Surrogate-model predictions

estimated HSE06 gives a complex of Ca at a Ga site and Si substituting for Ga in β-Ga2O3 a binding energy (positive if they attract) (Ca_Ga(-1) + Si_Ga(+1) → Ca_Ga–Si_Ga(0)) of 0.56 eV.

ML-predicted HSE06 predicts that one W atom in place of a host Zr atom immediately neighbouring As on the Zr sublattice in monoclinic ZrO2 has a binding energy (Fermi level at the host's own trapped hole's level) of 0.2 eV.

surrogate HSE06 predicts that the Be_Si-Cu_C pair in 4H-SiC in P63mc has a binding energy (positive if they attract) (Be_Si(-2) + Cu_C(-1) → Be_Si–Cu_C(-3)) of 0.06 eV.

ML-predicted HSE06 predicts that a vacancy left by a missing Zn atom directly beside F at an interstitial site in wurtzite ZnO has a reaction energy gain for v_Zn(0) + F_i(-1) → v_Zn–F_i(-1) of 1.76 eV.

ML-predicted HSE06 predicts that the 1NN complex of interstitial Cu with one Au atom in place of a host Si atom in diamond cubic Si in Fd-3m has a binding energy for Au_Si(-1) + Cu_i(0) → Au_Si–Cu_i(-1) of 1.16 eV.

ML-estimated HSE06 predicts that an As atom occupying a Zr site next to a Re atom occupying a Hf site in HfZrO4 in Pc (an ordered alloy) has a defect-pair binding energy for As_Zr(+1) + Re_Hf(+1) → As_Zr–Re_Hf(+2) of 0.19 eV.

ML-HSE06 predicts that an extra K atom between lattice sites immediately neighbouring the F_i defect in ferroelectric orthorhombic HfO2 has a complex binding energy, F_i(0) + K_i(+1) → F_i–K_i(+1) of 0.3 eV.

surrogate HSE predicts that a pair made of arsenic incorporated on the silicon sublattice and interstitial vanadium in alpha-quartz silica in No. 154 has a pairing energy (Fermi energy at the conduction band edge, positive means attraction) of 0.83 eV.

ML-estimated HSE06 predicts that B in place of one W atom next to Sr at a W site in tungstenite (WS2) in P63/mmc has a binding energy for B_W(0) + Sr_W(0) → B_W–Sr_W(0) of 1.81 eV.

surrogate HSE06 gives interstitial Cl next to interstitial Cu in cubic diamond (C) a neutral-state association energy of 2.4 eV.

ML-estimated HSE06 predicts that a complex of Cu at an Y site and Sr in place of one Y atom in cubic Y2O3 in Ia-3 has a fixed-charge binding energy (q = -2) of 0.15 eV.

estimated HSE06 predicts that Sc at a site normally held by In and substitutional Be on the In site on neighbouring sites in bixbyite In2O3 has a defect-pair binding energy for Be_In(+1) + Sc_In(+1) → Be_In–Sc_In(+2) of 0.41 eV.